Rough figures, taken from calculations and perturbed at random

{"compound": "quartz (SiO2)", "space_group": "P3_221, #154", "system": "V_Si–Zr_Si center", "method": "approximate HSE06 hybrid DFT", "remark": "Zr_Si–v_Si can rearrange into a lower defect", "(0/1−) charge transition level above the VBM [eV]": 2.36}
{"compound": "wurtzite GaN", "system": "C_N–As_N center", "method": "approximate HSE06 hybrid DFT", "(0/1−) charge transition level above the VBM [eV]": 1.3}
{"compound": "monoclinic HfO2", "system": "Si_Hf–Si_Hf center", "method": "approximate HSE06 hybrid DFT", "(0/2−) charge transition level above the VBM [eV]": 4.96}
{"compound": "2H-WSe2", "space_group": "P63/mmc", "system": "Cl on Se's site next to a vacancy of Se", "method": "approximate HSE06 hybrid DFT", "(0/1−) charge transition level above the VBM [eV]": 1.17}